Q: What does ML-r²SCAN give for a film of RhSb on Si(111)?
A: The specific interface energy γ_i is -0.1 J m⁻².

Q: What does ML-r²SCAN give for a film of LaGa2 on Ga2AsSb(110)?
A: The specific interface energy γ_i is 0.3 J m⁻².